Machine-learning estimates, not calculations

compound & system & theory & result \\
\hline
3C-SiC & complex of chlorine on the carbon site and phosphorus on the silicon site & ML-predicted HSE06 & binding energy (Fermi level at the valence band's top) -2.1 eV \\
hexagonal GaN & N_i defect next to the Y_Ga substitutional defect & surrogate HSE06 & binding energy (positive if they attract) (Fermi level at mid-gap) 0.03 eV \\